Learned estimates of DFT results for known or invented materials (not simulated directly)

BaSi(PO4)2 in C2/m, #12 by ML-DFT (r2SCAN) (remark: without LO-TO splitting) => maximum zone-center phonon frequency (no LO-TO splitting) 1217 cm-1
As (0001)–1L phosphorene interface by ML-r2SCAN+rVV10 with HSE06 band edges (remark: this method failed a lab check) => n-type Schottky barrier height 0.6 eV